According to ML-r2SCAN meta-GGA, Al₈S (space group Fddd) has a cohesive energy of 3.58 eV/atom.